Predictions of a model fitted to DFT (not simulated directly).

Crystal & Symmetry & Theory & Result \\
\hline
RaBe2As2 & I4/mmm & ML-DFT (r2SCAN) & orientation-averaged linear expansion coefficient α(300 K) 14 10⁻⁶/K \\
LiInN & P-6m2, #187 & ML-r2SCAN, quasi-harmonic to first order & r²SCAN orientation-averaged coefficient of linear thermal expansion at 300 K 15 10⁻⁶/K \\